Machine-learning estimates, not calculations

Formula, Theory, Remark, Work of separation per unit area [J/m2]
Pbcm TlF(100) on Pmmm KAuO2(011), estimated r2SCAN+rVV10, -, 0.33
FeB-type ZrGe (001) on orthorhombic La3TaO7 (110), estimated r2SCAN+rVV10, this method failed a lab check: work of separation, 2.09
Pm-3m CoGa(111) on Fm-3m Ca(111), estimated r2SCAN+rVV10, -, 3.1
hexagonal Ta5N6 (0001) on cubic YZn (110), estimated r2SCAN+rVV10, -, 2.44
Pm-3n Nb3Au(100) on R-3m SrSn2As2(0001), estimated r2SCAN+rVV10, -, 2.08
cubic Rb2Se (111) on cubic Rb2S (111), estimated r2SCAN+rVV10, -, 0.42
cubic PtAl (100) on trigonal HfTe2 (0001), estimated r2SCAN+rVV10, -, 0.79
Pm-3m HoTl(110) on Ia-3 Gd2O3(110), estimated r2SCAN+rVV10, this method failed a lab check: work of separation, 1.92
hexagonal AlB2 (10-11) on tetragonal CuGaSe2 (101), estimated r2SCAN+rVV10, this method failed a lab check: work of separation, 1.04
tetragonal Y2Ge2O7 (001) on spinel ZnAl2S4 (100), estimated r2SCAN+rVV10, -, 1.39
P63/m PrBr3(10-11) on P4/nmm LaOCl(001), estimated r2SCAN+rVV10, -, 0.35
fcc Al (110) on C40 NbGe2 (10-10), estimated r2SCAN+rVV10, -, 2.56